A fitted model's guesses for possibly hypothetical materials:

With ML-r2SCAN+rVV10, we obtain for K3Y3ZrS8 (R-3m) a predicted Eg of 2.22 eV. Calculations on tetragonal hafnium nickel germanide (Hf₄NiGe) (I422) with ML-DFT (r2SCAN) yield a predicted Eg of 0.00 eV.